Approximate values from a learned model for real and hypothetical materials

## SrLa3Sb4 in C2221
ML-r²SCAN+rVV10 results
optical dielectric constant (imaginary part, 633 nm): 7

## Zr3Pt2Ag in P4/mmm
ML-r²SCAN results
optical dielectric constant (imaginary part, 633 nm): 11

## Sr3Ag3In in P4/mmm
ML-r²SCAN results
optical dielectric constant (imaginary part, 633 nm): 9

## Sc2Ta4Sn7Pd16 in Fm-3m
ML-r²SCAN results
optical dielectric constant (imaginary part, 633 nm): 19